Estimates from a network trained on simulations for materials that may not exist (not simulated directly)

Within ML-DFT-r2SCAN, amorphous SiO2/HfO2 with an oxide layer of 50% Dy and 50% Tb (remark: a learned potential made the glass; this method failed a lab check; the HfO2 is largely crystalline) is found to have a threshold voltage shift ΔVth of -0.40 V.
Within ML-DFT-r2SCAN, amorphous SiO2/HfO2 with an oxide layer of 75% Ta and 25% Ho (remark: a learned potential made the glass; this method failed a lab check; the HfO2 is largely crystalline) is found to have a threshold voltage shift ΔVth of -0.13 V.
Within ML-DFT-r2SCAN, an amorphous SiO₂/HfO₂ gate stack with 75% Cs–25% W oxide dipole layer (remark: a learned potential made the glass; this method failed a lab check; the HfO2 is largely crystalline) is found to have a threshold voltage shift ΔVth of -1.72 V.
an amorphous SiO₂/HfO₂ gate stack with 75% Eu–25% Rb oxide dipole layer was studied in ML-DFT-r2SCAN (remark: a learned potential made the glass; this method failed a lab check; the HfO2 is largely crystalline), where its threshold voltage shift ΔVth equals -0.85 V.
an amorphous SiO₂/HfO₂ gate stack with 75% Ti–25% U oxide dipole layer was studied in ML-DFT-r2SCAN (remark: a learned potential made the glass; this method failed a lab check; the HfO2 is largely crystalline), where its threshold voltage shift ΔVth equals -0.18 V.
Within ML-DFT-r2SCAN, an amorphous SiO₂/HfO₂ gate stack with 50% Ce–50% Sr oxide dipole layer (remark: a learned potential made the glass; this method failed a lab check; the HfO2 is largely crystalline) is found to have a threshold voltage shift ΔVth of -0.73 V.
Within ML-DFT-r2SCAN, an amorphous SiO₂/HfO₂ gate stack with 75% Al–25% Sr oxide dipole layer (remark: a learned potential made the glass; this method failed a lab check; the HfO2 is largely crystalline) is found to have a threshold voltage shift ΔVth of -0.29 V.
Within ML-DFT-r2SCAN, an amorphous SiO₂/HfO₂ gate stack with 75% Ta–25% Tl oxide dipole layer (remark: a learned potential made the glass; this method failed a lab check; the HfO2 is largely crystalline) is found to have a threshold voltage shift ΔVth of -0.45 V.
Within ML-DFT-r2SCAN, an amorphous SiO₂/HfO₂ gate stack with 50% B–50% P oxide dipole layer (remark: a learned potential made the glass; this method failed a lab check; the HfO2 is largely crystalline) is found to have a threshold voltage shift ΔVth of -0.36 V.
Within ML-DFT-r2SCAN, amorphous SiO2/HfO2 with an oxide layer of 50% Tm and 50% Pm (remark: a learned potential made the glass; this method failed a lab check; the HfO2 is largely crystalline) is found to have a threshold voltage shift ΔVth of -0.41 V.
Within ML-DFT-r2SCAN, amorphous SiO2/HfO2 with an oxide layer of Ti (remark: a learned potential made the glass; this method failed a lab check; the HfO2 is largely crystalline) is found to have a threshold voltage shift ΔVth of -0.09 V.
an amorphous SiO₂/HfO₂ gate stack with 50% W–50% V oxide dipole layer was studied in ML-DFT-r2SCAN (remark: a learned potential made the glass; this method failed a lab check; the HfO2 is largely crystalline), where its threshold voltage shift ΔVth equals -0.22 V.